Estimates, from a fitted model

For each compound: ML-estimated fundamental band gap [eV]; ML-estimated shear modulus μ [GPa]
K2Cd3(Sc4O7)4: 5.03 65
PtSe: 0.76 27.2
Ba4GaAgS0.6Se5.4: 2.29 21.4
YbTlS2: 1.73 24.4
Ne0.36Be0.64: 5.75 46.9
Na0.9Li0.1VO3: 2.91 20.0
Na0.02Ag1.98Te4MoO12: 3.14 21.5
CaWO3: 0.59 84
FeBiS3O9: 2.61 23.7
RbNb3O8: 3.61 43.4
Na2Ba0.05Ca0.95S2O8: 7.58 23.9
Ni0.05Cu1.87O0.96N0.12: 2.32 16.6
Sn0.95Ca0.05B2O3F2: 5.14 48.4
BiP2.7V0.3Pb3O12: 3.32 28.3
Ag2Ga2S3Se: 2.44 19.8
Ag3BiSe3: 1.16 9.5